Estimated by a model fitted to DFT

When V_Si-As_N in β-N4Si3 is calculated with ML-estimated DFT-HSE06 (remark: shallow levels aren't counted), the (−1/−2) double acceptor level above the valence band is 2.7 eV. When Ni_i-N_O in rutile GeO2 in P4_2/mnm, tetragonal is calculated with ML-DFT-HSE06 (remark: shallow levels aren't counted), the (+2/+1) double donor level below the conduction band is 2.79 eV. We ran surrogate DFT-HSE06 on Se_O-In_Zr in monoclinic O2Zr and found that its E_bind for EF at the CBM (energy cost of separating the pair) is 0.48 eV. When vacancy-assisted diffusion of substitutional Br on O sites in hexagonal La2O3 in P-3m1, trigonal (q=+1) is calculated with ML-DFT-r2SCAN, the migration barrier is 2.83 eV. We ran ML-estimated DFT-HSE06 on a boron dopant on a zinc site adjacent to an iodine dopant on an oxygen site in InGaZnO4 in P2/m (chemically ordered alloy) and found that its E_bind for (B_Zn-I_O)^{+2} formed from B_Zn^{+1} + I_O^{+1} (energy cost of separating the pair) is 0.32 eV. When vacancy-assisted diffusion of substitutional Zr on Zn sites in TeZn (q=0) is calculated with ML-DFT-r2SCAN, the migration barrier is 1.47 eV. When Fe_i-S_As in cubic AsB is calculated with estimated DFT-HSE06 (remark: shallow levels aren't counted), the (+2/+1) double donor level below the conduction band is 1.57 eV. When Re_C-O_C in 4H-CSi in P6_3mc, hexagonal is calculated with ML-predicted DFT-HSE06 (remark: shallow levels aren't counted), the (+4/+3) transition level above the valence band is 0.48 eV. When interstitial Mn next to interstitial vanadium (V, which isn't a vacancy) in C in Fd-3m is calculated with surrogate DFT-HSE06, the E_bind for neutral pair from neutral constituents (energy cost of separating the pair) is 3.7 eV. We ran ML-DFT-HSE06 on N_i-Fe_Al in AlN and found that its E_bind for (Fe_Al-N_i)^{+1} formed from Fe_Al^{0} + N_i^{+1} (energy cost of separating the pair) is 0.63 eV. We ran ML-predicted DFT-HSE06 on Mn on In's site next to interstitial Cu in bixbyite In2O3 in Ia-3 (remark: shallow levels aren't counted) and found that its (+3/+2) triple donor level above the valence band is 0.61 eV. When vacancy-assisted diffusion of substitutional In on Ag sites in Ag is calculated with ML-estimated DFT-r2SCAN, the migration barrier is 0.67 eV. When Na_i-Ta_Zn in OZn is calculated with ML-estimated DFT-HSE06 (remark: shallow levels aren't counted), the (+2/+1) double donor level above the valence band is 2.46 eV. We ran ML-DFT-HSE06 on Hf_Si-As_Si in alpha-quartz O2Si (remark: shallow levels aren't counted) and found that its (+1/−1) transition level above the valence band is 4.12 eV. When interstitial Mn next to interstitial N in α-Al2O3 in R-3c is calculated with ML-estimated DFT-HSE06, the E_bind for EF at midgap (energy cost of separating the pair) is 1.67 eV. We ran surrogate DFT-HSE06 on interstitial C diffusion in zircon-type O4SiZr in I4_1/amd, tetragonal (q=+2) and found that its migration barrier is 2.02 eV. We ran ML-predicted DFT-HSE06 on Au_Si-Al_Si in Si and found that its E_bind for (Al_Si-Au_Si)^{-2} formed from Al_Si^{-1} + Au_Si^{-1} (energy cost of separating the pair) is 0.31 eV. When Si_Hf-Ca_Hf in ordered Hf0.5Zr0.5O2 in Pc, monoclinic (compositionally ordered alloy) is calculated with surrogate DFT-HSE06, the E_bind for (Ca_Hf-Si_Hf)^{0} formed from Ca_Hf^{0} + Si_Hf^{0} (energy cost of separating the pair) is 1.33 eV. When Fe_i-S_N in hexagonal BN is calculated with ML-estimated DFT-HSE06, the E_bind for (S_N-Fe_i)^{0} formed from S_N^{0} + Fe_i^{0} (energy cost of separating the pair) is 1.34 eV. When Sr_Sc-Ba_Sc in cubic O3Sc2 is calculated with surrogate DFT-HSE06, the E_bind for EF at midgap (energy cost of separating the pair) is -0.1 eV. When interstitial Ge diffusion in fluorite-type CaF2 in Fm-3m, cubic (q=+2) is calculated with ML-DFT-r2SCAN, the migration barrier is 1.74 eV. We ran ML-DFT-HSE06 on Cd on Hf's site next to Zr on Hf's site in HfSiO4 in I41/amd and found that its E_bind for (Cd_Hf-Zr_Hf)^{0} formed from Cd_Hf^{0} + Zr_Hf^{0} (energy cost of separating the pair) is 0.08 eV. When Sn_Hf-N_O in ferroelectric orthorhombic HfO2 is calculated with surrogate DFT-HSE06, the E_bind for (N_O-Sn_Hf)^{-1} formed from N_O^{-1} + Sn_Hf^{0} (energy cost of separating the pair) is 0.34 eV. When Cu_i-Ga_Y in C-type O3Y2 is calculated with estimated DFT-HSE06 (remark: shallow levels aren't counted), the (−2/−3) triple acceptor level above the valence band is 5.54 eV.